Provenance: each value below was estimated by a machine-learned model emulating the named method, and none was calculated or measured. Some random noise has been added.

For reference, the surrogate HSE pair binding energy for neutral defects (positive = bound) for the H-vacancy pair (H_O–V_Hf) in ordered Hf0.5Zr0.5O2 (Pc, #7, chemically ordered alloy) is 3.9 eV.
With the surrogate HSE functional, the E<sub>b</sub> (energy cost of separating the pair) for neutral pair from neutral constituents for a missing gallium atom next to an interstitial silver atom in InGaZnO<sub>4</sub> (P2/m, an ordered alloy) works out to 6.36 eV.
Applied to Ca on Ga's site next to Sb on As's site in zinc-blende GaAs (F-43m), surrogate HSE gives the binding energy (positive if they attract) (between neutral defects) as about 0.2 eV.
The surrogate HSE prediction for the pair binding energy (> 0 is attractive) for neutral defects of a complex of a native O interstitial and a Cu-for-Ce substitution in fluorite CeO2 is about 0.21 eV.
The table lists the surrogate HSE binding energy for neutral pair from neutral constituents (isolated defects minus complex) for a W-on-Ga substitution adjacent to a Co-on-Ga substitution in gallium antimonide-I as about -0.01 eV.
Within surrogate HSE, the pair binding energy (neutral pair from neutral constituents, isolated defects minus complex) for Co_{i}-B_{i} in zinc blende CdTe comes to 3.26 eV.
Note on Sb_Cu-Al_Cu in cuprite red copper oxide: binding energy (positive if they attract) (between neutral defects) with surrogate HSE is about 2.0 eV.
In surrogate HSE, the binding energy (positive if they attract) (between neutral defects) associated with a Re–Pt defect pair (Re_N–Pt_i) in sinoite (Si2N2O) is 5.0 eV.
With exchange and correlation described by surrogate HSE, the association energy (energy released on pairing) for neutral defects for Li on Ga's site next to interstitial Al in wurtzite GaN (P63mc) is 7.2 eV.
The surrogate HSE number for the pair binding energy (neutral charge states, negative if unbound) of a pair of adjacent defects in ML MoTe2 comprising one cobalt atom adsorbed on the sheet and aluminum on the Te sublattice is 1.2 eV.
